Surrogate-model predictions

surrogate r2SCAN+rVV10 predicts that cubic ScPt(110) on a rhombohedral RbLaSe₂(112̄0) substrate (remark: this method failed a lab check: work of separation) has a work per unit area to separate the interface into two free surfaces of 0.9 J m⁻². surrogate r2SCAN+rVV10 gives I4/mmm Sr4As2O(001) on Fm-3m MgO(100) a work per unit area to separate the interface into two free surfaces of 0.5 J m⁻². surrogate r2SCAN+rVV10 gives body-centered tetragonal In(001) on an orthorhombic YGe₃(010) substrate a work per unit area to separate the interface into two free surfaces of 1.6 J m⁻². surrogate r2SCAN+rVV10 gives orthorhombic Nb₂B₃(010) on a monoclinic TaSe₃(001) substrate a work per unit area to separate the interface into two free surfaces of 2.4 J m⁻². surrogate r2SCAN+rVV10 predicts that tetragonal YSi₂(001) on a monoclinic Bi₂In₄S₉(100) substrate (remark: this method failed a lab check: work of separation) has a work per unit area to separate the interface into two free surfaces of 0.6 J m⁻². surrogate r2SCAN+rVV10 gives Im-3m Fe(110) on P6/mmm SrPd5(10-10) a work per unit area to separate the interface into two free surfaces of 3.7 J m⁻². surrogate r2SCAN+rVV10 predicts that hexagonal Ru(101̄1) on a hexagonal TaSi₂(101̄0) substrate has a work per unit area to separate the interface into two free surfaces of 4.8 J m⁻². surrogate r2SCAN+rVV10 predicts that cubic LuNiSb(110) on an orthorhombic GeS(100) substrate has a work per unit area to separate the interface into two free surfaces of 1.2 J m⁻². surrogate r2SCAN+rVV10 gives rutile IrO₂(110) on a trigonal MgBr₂(0001) substrate (remark: this method failed a lab check: work of separation) a work per unit area to separate the interface into two free surfaces of 0.3 J m⁻². surrogate r2SCAN+rVV10 gives rhombohedral YI₃(0001) on a rhombohedral RbLaSe₂(0001) substrate a work per unit area to separate the interface into two free surfaces of 0.1 J m⁻². surrogate r2SCAN+rVV10 predicts that Pnma FeB(110) on C2/m Ni3Sn4(001) has a work per unit area to separate the interface into two free surfaces of 2.8 J m⁻². surrogate r2SCAN+rVV10 predicts that ferroelectric orthorhombic HfO₂(110) on a tetragonal CdZnTe₂(112) [zincblende (110)] substrate has a work per unit area to separate the interface into two free surfaces of 0.6 J m⁻². surrogate r2SCAN+rVV10 gives Pnnm NiSb2(010) on Fd-3m LaRh2(110) a work per unit area to separate the interface into two free surfaces of 2.6 J m⁻². surrogate r2SCAN+rVV10 predicts that trigonal PtS₂(0001) on a post-perovskite CaPtO₃(010) substrate has a work per unit area to separate the interface into two free surfaces of 1 J m⁻². surrogate r2SCAN+rVV10 predicts that hexagonal AuSn(101̄1) on a cubic SrTe(100) substrate (remark: this method failed a lab check: work of separation) has a work per unit area to separate the interface into two free surfaces of 0.8 J m⁻². surrogate r2SCAN+rVV10 gives tetragonal Ca₄As₂O(001) on an orthorhombic Te₂SO₇(110) substrate a work per unit area to separate the interface into two free surfaces of 1.2 J m⁻². surrogate r2SCAN+rVV10 gives Pd(001) on TaSi₂(101̄1) (remark: this method has passed no lab check, and failed one on pairs that react) a reversible work per unit area to separate the interface into two free surfaces of 4.4 J m⁻². surrogate r2SCAN+rVV10 predicts that rhombohedral CsICl₂(011̄2) on a TiO₂(101) (P4₂/mnm) substrate has a work per unit area to separate the interface into two free surfaces of 0.3 J m⁻². surrogate r2SCAN+rVV10 predicts that η′-Cu₆Sn₅(001) on an orthorhombic Pd₃S(001) substrate has a work per unit area to separate the interface into two free surfaces of 2.6 J m⁻². surrogate r2SCAN+rVV10 predicts that Ce(001) on YB-terminated YB₂(112̄1) (remark: this method has passed no lab check, and failed one on pairs that react) has a reversible work per unit area to separate the interface into two free surfaces of 2.6 J m⁻². surrogate r2SCAN+rVV10 predicts that R-3 MgPdF6(01-12) on P-3m1 TiS2(0001) has a work per unit area to separate the interface into two free surfaces of 0.3 J m⁻². surrogate r2SCAN+rVV10 gives TiAl(101) on La₂SiO₅(100) (remark: this method failed a lab check: a work of adhesion's change between two substrates) a reversible work per unit area to separate the interface into two free surfaces of 1.4 J m⁻². surrogate r2SCAN+rVV10 gives tetragonal CuAu(001) on an orthorhombic Sr₃Sn₂O₇(100) substrate (remark: this method failed a lab check: work of separation) a work per unit area to separate the interface into two free surfaces of 1.2 J m⁻². surrogate r2SCAN+rVV10 gives hexagonal Sr(0001) on a hexagonal Hf(0001) substrate a work per unit area to separate the interface into two free surfaces of 1.8 J m⁻².